# Surrogate-model predictions (not simulated directly)

Ba2Pt5Si4 (C2/m), (001) surface by ML-RPBE → RPBE adsorption energy of S -1.66 eV
VAu₂/β-Ga₂O₃(001) interface by ML-r2SCAN → γ_int 0.75 J m⁻²